Estimates, from a fitted model

# ML-estimated volume per atom [Å³]
Li5H3S5O14: 12.3
AsEuS3: 23
CsCrSnF6: 17.6
K6Al2Fe3Ni3F27: 13.8
SrP4O11: 13.1
TaMn: 14.3
Cl7SSc (Pc): 28
NaHf2N3: 12.8
Hf7FeBr12: 26
AlBr2: 33
Na3DySi2O7: 13.4
Sr3BaRu2O9 (No. 14): 14.6
Mg2SbN3: 13.4
CsH4IO2 (No. 2): 18.4
CaMnSn3: 24
Rb2PbF6: 17.5
CeZn2Si2: 18.5
Ba4AgBiO6 (No. 63): 19.4
SrNaN: 18.8
NaHg0.5Ti0.5: 25
EuAuO: 19.0
K8Na3BiO7: 19.9
YGa3 (Fm-3m): 19.2
NiHOF: 9.1
Cr2H6PbCN2O10 (P21/c): 10.7
Hf0.87Zr0.13C2: 11.2
Sr2B11BrO18: 10.6
LiNb2AuBr10Cl4: 29
BaH2C2O4 (No. 96): 12.6
BaPd2B2 (No. 129): 17.4
CeCu5P: 14.8
Sb2K2V7HO24: 14.7